A fitted model's guesses for known or invented materials (not calculations)

When Lu3Ni8Al (space group P63/mmc, No. 194) is calculated with ML-r2SCAN, the plasma frequency ωp is 2.66 eV.

We ran ML-r2SCAN on crystalline ScZrN2 on amorphous Al2O3 (remark: a learned potential made the glass; this method failed a lab check) and found that its gate electrode EWF is 3.18 eV.

When the (001) surface of Ba7ThMg3Zn9As14 (space group P-1) (from the bulk band edges) is calculated with ML-HSE06, the ionization energy is 3.75 eV.

We ran ML-r²SCAN with HSE06 band edges on Tm incorporated on the Ag sublattice in AgRhO2 (space group #166) (remark: further charges may be stable; 4f levels left out) and found that its ε(+/0) − Ev is 1.88 eV.